All values below are estimates from a machine-learned model of what the named method would give, not calculations or measurements. Some random noise has been added.

The short answer is that the estimated r²SCAN relaxed film-substrate work of separation for the Ni(001)/β-gallia-structured Ga2O3(010) junction incorporating C at a dose of 6.5e14 cm^-2 (remark: not checked against measurements) is 1.30 J m⁻².
Estimated HSE06 association energy (neutral defects, positive = bound) for silicon-site yttrium adjacent to a vanadium interstitial in zinc-blende SiGe (No. 216, chemically ordered alloy): 1.9 eV.
Based on estimated HSE06, the E_bind (neutral defects, positive = bound) for a chromium–copper defect pair (Cr(i)–Cu(Si)) in diamond cubic elemental silicon is estimated at 2.33 eV.
With estimated r2SCAN+rVV10, the interfacial work of separation for rock salt-structured TaN(001) covered first with 14.5 H atoms per square nanometre and then with Ni(001) (remark: this method has passed no lab check, and failed one on pairs that react) is 2.00 J m⁻².
